Neural-network predictions for possibly hypothetical materials (not first-principles results).

ML-r2SCAN+U+rVV10 predicts that orthorhombic K2CoI4 (space group Pnma) has a hole effective mass mh* of 3.5 m_0.
ML-r2SCAN predicts that Hf3Sc on top of Al2O3, interfacial oxygen 2 nm⁻² (remark: a learned potential made the glass) has a W_sep (unrelaxed) of 3.70 J/m^2.
ML-r2SCAN+rVV10 with HSE06 band edges predicts that I-4 Ti3Ge(110) on Ima2 Ba2In2O5(100) (remark: this method failed a lab check) has a ΦBn of -0.10 eV.
ML-r2SCAN+rVV10, quasi-harmonic to first order gives monoclinic CaGeTe2 (space group Pm) a r2SCAN-calculated average linear thermal expansivity at T = 300 K of 12.2 ppm/°C.
ML-r2SCAN gives ZrN/GaN(000-1) a specific interface energy γi of 0.64 J/m^2.
ML-r2SCAN+rVV10 predicts that Pm-3n Nb3Au(100) on I-42d SiO2(100) (remark: this method failed a lab check) has an ideal work of separation (W_sep) of 2.92 J/m^2.
ML-r2SCAN predicts that monoclinic Mg4HfN4 (space group P21) has a low-frequency dielectric constant of 12.1.
ML-r2SCAN predicts that the (10-12) surface plane of trigonal Zn2CaO3 (space group P-3m1) has a r2SCAN-calculated adsorption energy E_ads for H2O of -0.73 eV.
ML-r2SCAN gives a-SiAlYOx (Si:Al:Y = 45:28:27) (remark: a learned potential made the glass) an energy of formation per atom of -3.22 eV/atom.
ML-r2SCAN+rVV10 with HSE06 band edges gives P213 OsSi(100) on P42/nmc HfO2(001) a band offset VBM(film) − VBM(substrate) of 4.30 eV.
ML-r2SCAN predicts that a neutral Y vacancy in Y4CuSi3As2 (space group R-3m) (Y-rich) has an E_form of 4.72 eV.
an ML model of the study of a defect (r2SCAN, against HSE06's band edges) predicts that a H interstitial (H(i)) in orthorhombic Sc2Se3 (space group Fddd) (remark: further charges may be stable) has a defect formation energy at mid-gap under the most favorable growth conditions of 1.41 eV.
ML-r2SCAN gives a dilute Ca impurity in face-centered cubic Rh a solution energy relative to the elemental solute of 0.47 eV.
ML-r2SCAN with HSE06 band edges predicts that Zr incorporated on the P sublattice (ZrP) in tetragonal ZnP2 (space group P43212) (remark: further charges may be stable) has an ε(0/−) − Ev of 1.42 eV.
ML-r2SCAN gives rhombohedral Mg2Au4InSn (space group R-3m) a ΔHf of -0.34 eV/atom.
ML-HSE06 gives orthorhombic Y2NiSiO6 (space group Pna21) a high-frequency dielectric constant ε∞ of 3.52.